Surrogate-model predictions (not simulated directly):

At the ML-HSE level, a lithium dopant on a calcium site (Li_Ca) in CaAl₂HfO₆ [P4/mmm, no. 123] (remark: further charges may be stable) shows an acceptor level (0/−1) above Ev of 0.3 eV.
According to ML-r²SCAN with HSE06 band edges, an arsenic dopant on a sulfur site (As_S) in La₂ZnPtS₆ [P2₁/c, no. 14] (remark: further charges may be stable) has an acceptor level (0/−1) above Ev of 0.8 eV.